Hf3Sc5Zn4Ga2Ag3 (P-4m2)
functional: ML-r2SCAN
plasma frequency ωp: 2.49 eV

orthorhombic Mg3Sc3Zn6In4Pt4 (Pmm2)
functional: ML-r2SCAN
plasma frequency ωp: 4.03 eV

Li2Hf3Zn19Ga14 (Cm)
functional: ML-r2SCAN
plasma frequency ωp: 3.78 eV

Hf10Mg6Pt3N11 (P4/mmm)
functional: ML-r2SCAN, from the Fermi surface
directionally averaged Drude plasma energy: 3.83 eV

rhombohedral Hf3Pd10Ru2Au3 (R-3m)
functional: ML-r2SCAN
plasma frequency ωp: 3.15 eV

tetragonal Sr2Sc2Sb2O (I4/mmm)
functional: ML-r2SCAN
plasma frequency ωp: 1.89 eV

monoclinic Ca9La3IrPd3Pt2 (Cm)
functional: ML-r2SCAN
intraband plasma energy at the r2SCAN level: 1.89 eV

orthorhombic CaRhAs (Pnma)
functional: ML-r2SCAN
plasma frequency ωp: 3.41 eV